Neural-network predictions for known or invented materials (not first-principles results):

Compound & Symmetry & System & Theory & Remark & Result \\
\hline
Sc$_6$Ta$_5$BC$_7$ & Pm & - & ML-r²SCAN & - & estimated E$_g$ 0.00 eV \\
WIr & Fd-3m & (331) surface & ML-r²SCAN & - & work function φ 4.77 eV \\
TlYSe2 & R-3m & - & ML-r²SCAN and r²SCAN+rVV10 & - & static dielectric constant κ 20.5 \\
β-Mo$_2$N(100) contact on cubic SrTiO$_3$(100) & - & - & ML-r²SCAN+rVV10 with HSE06 band edges & this method failed a lab check & Schottky barrier Φ$_n$ 0.28 eV \\
R-3m Bi(0001) on C2/c NdNbO4(010) & - & - & ML-r²SCAN+rVV10 & this method failed a lab check & work of interfacial separation 0.35 J m-2 \\
Mg10S12Cl15 & Cm & - & ML-r²SCAN & - & shear modulus of elasticity 9.0 GPa \\
Pnma SnSe(100) on Pbcm CaNb2O4(010) & - & - & ML-r²SCAN+rVV10 & this method failed a lab check & work of interfacial separation 0.94 J m-2 \\
Ag$_2$PbSe$_2$ & P$\bar{3}$m1 & (10$\bar{1}$6)-oriented surface, from the bulk band edges & ML-r²SCAN & - & IP 4.92 eV \\
Zr$_2$NbS$_6$ & C2/m & - & ML-r²SCAN+rVV10 & - & bare plasma frequency ω$_{pl}$ 2.37 eV \\
Li$_2$ZrO$_3$ & Cmmm & - & ML-r²SCAN & - & direction-averaged coefficient of linear thermal expansion (CLTE) at 300 K 19.3 ×10⁻⁶ K⁻¹ \\
KNbO3/KNb0.25Sb0.75O3 on BaTiO3(001) & - & - & an ML model of a dielectric-dependent hybrid+SOC & this method failed a lab check & conduction band step from KNbO$_3$ to KNb$_{0.25}$Sb$_{0.75}$O$_3$ -0.30 eV \\
Ta$_5$Ge$_4$ & Pnma & - & ML-r²SCAN & - & estimated E$_g$ 0.00 eV \\
Rb$_6$LaYZr$_2$Ge$_2$O$_{14}$ & C2/m & - & ML-r²SCAN & - & effective mass of electrons 0.58 m0 \\
Ag$_2$In$_2$TeSe$_3$ & C2 & Mg substitutional on In (Mg$_{\mathrm{In}}$) & ML-r²SCAN+rVV10 with HSE06 band edges & further charges may be stable & (0/−) defect level above the top of the valence band 0.02 eV \\
Ti4MnSn4Pt7Se24 & P21/c & - & ML-r²SCANh & - & static dielectric constant κ 21.6 \\
double perovskite NaBa$_2$ReO$_6$ & - & - & ML-HSE06 & - & high-frequency relative permittivity 3.97 \\